# Predictions of a model fitted to DFT for possibly hypothetical materials (not simulated directly)

We ran ML-DFT (r2SCAN) on Ba₂Pt₅Pd₄ in No. 69 and found that its elastic constant C66 is 44.7 GPa.

We ran ML-r²SCAN+U on NdMgO₂ in No. 123 and found that its elastic constant C66 is 117.2 GPa.

When BaCuRhAsP in No. 129 is calculated with ML-DFT (r2SCAN), the elastic constant C66 is 38.8 GPa.

We ran ML-DFT (r2SCAN) on Hf₃Co₄Ge₂I₂ in No. 70 and found that its elastic constant C66 is 47.9 GPa.

We ran ML-DFT (r2SCAN) on InIr₈ in No. 139 and found that its elastic constant C66 is 131.9 GPa.

We ran ML-r²SCAN+rVV10 on TaCO₄ in No. 88 and found that its elastic constant C66 is 81.9 GPa.

When La₂Sc₃Ga₄Cu₂ in No. 12 is calculated with ML-DFT (r2SCAN), the elastic constant C66 is 51.2 GPa.

When C10H2N4O8Sr3 in C2/c is calculated with ML-r²SCAN+rVV10, the elastic constant C66 is 26.9 GPa.

When Ba₂SnOBr₆ in No. 9 is calculated with ML-DFT (r2SCAN), the elastic constant C66 is 10.5 GPa.

We ran ML-DFT (r2SCAN) on Sr8AlZn2 in C2/m and found that its elastic constant C66 is 12.2 GPa.

We ran ML-r²SCAN+rVV10 on AgAlSiTe₄ in No. 82 and found that its elastic constant C66 is 23.1 GPa.

We ran ML-DFT (r2SCAN) on Ti₅MoAl₂ in No. 115 and found that its elastic constant C66 is 51.1 GPa.